Neural-network predictions for known or invented materials (not calculations)

Task: estimate the ML-r2SCAN+rVV10 result for IrY6Te2 (P-62m).
Answer: highest plasma frequency 2.7 eV

Task: estimate the ML-r2SCAN+rVV10 result for SnBiFrBr6 (P312).
Answer: electron mass (in the ab plane) 0.7 m_e

Task: estimate the ML-DFT (r2SCAN) result for La3YZnSb4Pd3 (P4/nmm).
Answer: universal anisotropy index 0.24

Task: estimate the ML-r2SCAN with HSE06 band edges result for vanadium substituting for strontium in Au2Sr4BaO8 (I4/mmm) (in the growth limit that most favours this defect) (remark: further charges may be stable).
Answer: formation energy with Fermi level at valence band top (charge +2) 3.3 eV

Task: estimate the ML-DFT (r2SCAN) result for Mn3Zn7GaNi8Rh (C2/m).
Answer: sunlight absorbed by an opaque piece 39 %

Q: What does ML-DFT (r2SCAN) give for PtNpSb (F-43m)?
A: The largest thickness coupling k2 is 0.4 %.

Q: What does ML-DFT (r2SCAN) give for Mg5Mn2Zn2GeAu4 (P4/mmm)?
A: The spin polarisation at Fermi level is -7 %.

Q: What does ML-DFT (r2SCAN) give for Ru2ZrAl3 (Cmmm)?
A: The states at the Fermi level is 0.44 per eV per atom.